Machine-learning estimates, not calculations

| crystal | theory | work of separation W_sep [J m-2] |
|---|---|---|
| Im-3m Fe(110) on Pm-3m TmMg(100) | surrogate r2SCAN+rVV10 | 3.15 |